Estimated by a model fitted to DFT

[surrogate r²SCAN+rVV10] hexagonal Ti5Si3(10-11) covered by B2 TiRe(110): ideal work of separation = 4.42 J/m²
[surrogate r²SCAN+rVV10] Pm-3m YAg(110) on Fm-3m TiN(100): ideal work of separation = 1.8 J/m²
[surrogate r²SCAN+rVV10] zinc-blende AlSb(110) covered by rhombohedral Ba2BiSbO6(11-20): ideal work of separation = 1.61 J/m²
[surrogate r²SCAN+rVV10] β-KBiS2(10-14) covered by cubic CuBr(110): ideal work of separation = 0.4 J/m²
[surrogate r²SCAN+rVV10] Ag(001) in contact with Si-terminated CoSi(111) (remark: this method has passed no lab check, and failed one on pairs that react): ideal work of separation = 2.38 J/m²
[surrogate r²SCAN+rVV10] Pm-3m CuAu3(111) on P-6m2 NbN(10-10): ideal work of separation = 1.42 J/m²
[surrogate r²SCAN+rVV10] I4/mmm Ba2ZrS4(110) on F-43m ZnS(110): ideal work of separation = 0.48 J/m²
[surrogate r²SCAN+rVV10] α-V2C(110) covered by tetragonal Mo5Ge3(110): ideal work of separation = 4.99 J/m²
[surrogate r²SCAN+rVV10] P63/mmc AuSn(0001) on P-3m1 CaI2(0001) (remark: this method failed a lab check: work of separation): ideal work of separation = 0.28 J/m²
[surrogate r²SCAN+rVV10] cubic MgAu(110) covered by rock-salt InTe(100): ideal work of separation = 1.07 J/m²
[surrogate r²SCAN+rVV10] Pm-3m LaCd(110) on R-3 ZnSnF6(01-12) (remark: this method failed a lab check: work of separation): ideal work of separation = 3.56 J/m²
[surrogate r²SCAN+rVV10] tetragonal YSi2(001) covered by NiAs-type RhTe(10-10): ideal work of separation = 1.64 J/m²
[surrogate r²SCAN+rVV10] hexagonal WSe2(0001) covered by rhombohedral Zr3O(11-23) (remark: this method failed a lab check: work of separation): ideal work of separation = 1.18 J/m²
[surrogate r²SCAN+rVV10] Pm-3m FeNi3(111) on F-43m InAs(100) (remark: this method failed a lab check: work of separation): ideal work of separation = 2.25 J/m²
[surrogate r²SCAN+rVV10] rock-salt KI(100) covered by tetragonal Nb5Se4(110) (remark: this method failed a lab check: work of separation): ideal work of separation = 0.35 J/m²
[surrogate r²SCAN+rVV10] hexagonal MgB2(10-11) covered by trigonal Sc2C(0001): ideal work of separation = 3.18 J/m²
[surrogate r²SCAN+rVV10] I-42d AgInS2(110) on I-42d MgSiAs2(110): ideal work of separation = 1.41 J/m²
[surrogate r²SCAN+rVV10] Sc(0001) in contact with V2C(110) (remark: this method has passed no lab check, and failed one on pairs that react): ideal work of separation = 3.61 J/m²
[surrogate r²SCAN+rVV10] cubic InSb(100) covered by tetragonal BaHI(001): ideal work of separation = 0.39 J/m²
[surrogate r²SCAN+rVV10] hexagonal Sr(10-10) covered by orthorhombic Ir3Si4(100): ideal work of separation = 2.46 J/m²
[surrogate r²SCAN+rVV10] rock-salt LaBi(100) covered by hexagonal ZrNi3(10-11): ideal work of separation = 2.31 J/m²
[surrogate r²SCAN+rVV10] fcc Cu(100) covered by hexagonal Re(10-11): ideal work of separation = 4.21 J/m²
[surrogate r²SCAN+rVV10] tetragonal VNi3(001) covered by orthorhombic CoB(001): ideal work of separation = 5.15 J/m²
[surrogate r²SCAN+rVV10] monoclinic TiS3(001) covered by trigonal HfTe2(0001) (remark: this method failed a lab check: work of separation): ideal work of separation = 0.32 J/m²
[surrogate r²SCAN+rVV10] rhombohedral RhF3(01-12) covered by monoclinic Nb2O5(100): ideal work of separation = 1.36 J/m²
[surrogate r²SCAN+rVV10] orthorhombic PtSi(011) covered by D022 NbGa3(101): ideal work of separation = 2.5 J/m²
[surrogate r²SCAN+rVV10] R-3m Sb2Te3(0001) on F-43m BAs(111)B: ideal work of separation = 0.32 J/m²
[surrogate r²SCAN+rVV10] I-42m V3S(100) on Fm-3m SrTe(100) (remark: this method failed a lab check: work of separation): ideal work of separation = 1.35 J/m²
[surrogate r²SCAN+rVV10] C2/c Cu6Sn5(100) on Pm-3m LuPd(100): ideal work of separation = 2.71 J/m²
[surrogate r²SCAN+rVV10] orthorhombic CoGe2(111) covered by fcc Cu(100): ideal work of separation = 2.52 J/m²
[surrogate r²SCAN+rVV10] rutile RuO2(100) covered by anti-ThCr2Si2-type La2BiO2(103): ideal work of separation = 2.05 J/m²
[surrogate r²SCAN+rVV10] cubic AlAs(110) covered by cubic GaP(100): ideal work of separation = 1.08 J/m²